Neural-network predictions (not simulated directly):

When amorphous Sn0.85Ti0.15O2 is calculated with ML-r2SCAN+rVV10 (remark: a learned potential made the glass), the ΔEf is -1.96 eV atom⁻¹.

We ran ML-r2SCAN+rVV10 on amorphous Y86P9Al5 oxide (remark: a learned potential made the glass) and found that its ΔEf is -3.71 eV atom⁻¹.

When amorphous N29Ni24Sc47 is calculated with ML-r2SCAN (remark: a learned potential made the glass), the ΔEf is -1.13 eV atom⁻¹.

We ran ML-r2SCAN+rVV10 on amorphous Y34Te35Se31 (remark: a learned potential made the glass) and found that its ΔEf is -1.25 eV atom⁻¹.

We ran ML-r2SCAN+rVV10 on amorphous B0.56Sc0.44O1.5 (remark: a learned potential made the glass) and found that its ΔEf is -3.12 eV atom⁻¹.

When amorphous W82Au18 oxide is calculated with ML-r2SCAN+rVV10 (remark: a learned potential made the glass), the ΔEf is -2.10 eV atom⁻¹.

We ran ML-r2SCAN+rVV10 on amorphous B79C21 (ρ = 2.101 g/cm³) (remark: a learned potential made the glass) and found that its ΔEf is 0.32 eV atom⁻¹.

We ran ML-r2SCAN+rVV10 on amorphous Si0.52Al0.41Ca0.07O1.725 (remark: a learned potential made the glass) and found that its ΔEf is -3.08 eV atom⁻¹.

When a-SiO2–B2O3–Al2O3 (71 mol% SiO2, 20.6 mol% B2O3, 8.4 mol% Al2O3) is calculated with ML-r2SCAN+rVV10 (remark: a learned potential made the glass), the ΔEf is -2.85 eV atom⁻¹.

When amorphous Sn0.7Zn0.22Ge0.08O1.78 is calculated with ML-r2SCAN+rVV10 (remark: a learned potential made the glass), the ΔEf is -1.71 eV atom⁻¹.

We ran ML-r2SCAN on amorphous Fe69Si11W20 (remark: a learned potential made the glass) and found that its ΔEf is 0.16 eV atom⁻¹.

When amorphous Zr0.45Ba0.39Si0.16O1.61 is calculated with ML-r2SCAN+rVV10 (remark: a learned potential made the glass), the ΔEf is -3.44 eV atom⁻¹.